Values estimated by a neural network for materials that may not exist.

When CsUO4 (space group I41/amd) is calculated with ML-r2SCAN+SOC, the coefficient α of the linear-in-k spin splitting in the conduction band is 0.0000 eV Å.
We ran ML-r2SCAN+SOC on K2TeOF4 (space group P312) and found that its coefficient α of the linear-in-k spin splitting in the conduction band is 0.1615 eV Å.
We ran ML-r2SCAN+SOC on Ag6SeOCl2 (space group P1) and found that its coefficient α of the linear-in-k spin splitting in the conduction band is 0.1104 eV Å.
When C11H11Br2N2Sb (space group P21/m) is calculated with ML-r2SCAN+SOC, the coefficient α of the linear-in-k spin splitting in the conduction band is 0.0000 eV Å.
When Rb2TlPaF8 (space group I-4m2) is calculated with ML-r2SCAN+SOC, the coefficient α of the linear-in-k spin splitting in the conduction band is 0.1347 eV Å.
We ran ML-r2SCAN+SOC on Gd2TiO5 (space group Pnma) and found that its coefficient α of the linear-in-k spin splitting in the conduction band is 0.0000 eV Å.
When RbNa2Bi2(BO3)3 (space group P2/c) is calculated with ML-r2SCAN+SOC, the coefficient α of the linear-in-k spin splitting in the conduction band is 0.0000 eV Å.
We ran ML-r2SCAN+SOC on Er(OH)3 (erbium hydroxide) (space group P63/m) and found that its coefficient α of the linear-in-k spin splitting in the conduction band is 0.0000 eV Å.
We ran ML-r2SCAN+SOC on LiCeClF4 (space group C2/m) and found that its coefficient α of the linear-in-k spin splitting in the conduction band is 0.0000 eV Å.
When RbCs2Cl3 (space group Immm) is calculated with ML-r2SCAN+SOC, the coefficient α of the linear-in-k spin splitting in the conduction band is 0.0000 eV Å.
When Ba5CdSe6 (space group C2/m) is calculated with ML-r2SCAN+SOC, the coefficient α of the linear-in-k spin splitting in the conduction band is 0.0000 eV Å.
We ran ML-r2SCAN+SOC on KSrTc12Br27 (space group C2/m) and found that its coefficient α of the linear-in-k spin splitting in the conduction band is 0.0000 eV Å.